monolayer ZrS2 on PtTe
functional: ML-r2SCAN+rVV10
unrelaxed work of separation: 0.29 J/m²

1T-TaSe₂–single-layer BiOBr interface
functional: ML-r2SCAN+rVV10
unrelaxed work of separation: 0.23 J/m²

Os(0001)–single-layer Bi₂Se₃ interface
functional: ML-r2SCAN+rVV10
unrelaxed work of separation: 2.55 J/m²

Pt(110)–single-layer SnSe₂ interface
functional: ML-r2SCAN+rVV10
unrelaxed work of separation: 2.59 J/m²

Rh(110)–single-layer GaSe interface
functional: ML-r2SCAN+rVV10
unrelaxed work of separation: 1.29 J/m²

monolayer ZrSe2 on TiN(100)
functional: ML-r2SCAN+rVV10
unrelaxed work of separation: 1.00 J/m²

monolayer WSSe (Se side down) on Rh(111)
functional: ML-r2SCAN+rVV10
unrelaxed work of separation: 1.23 J/m²

Pd(111)–single-layer Bi₂Te₃ interface
functional: ML-r2SCAN+rVV10
unrelaxed work of separation: 1.86 J/m²

CuZn(110)–single-layer Bi₂Se₃ interface
functional: ML-r2SCAN+rVV10
unrelaxed work of separation: 1.03 J/m²

Os(101̄0)–single-layer PtSe₂ interface
functional: ML-r2SCAN+rVV10
unrelaxed work of separation: 2.44 J/m²

Y(101̄0)–single-layer WSSe (Se side down) interface
functional: ML-r2SCAN+rVV10
unrelaxed work of separation: 1.39 J/m²

ZrSiS–single-layer BiOI interface
functional: ML-r2SCAN+rVV10
unrelaxed work of separation: 0.25 J/m²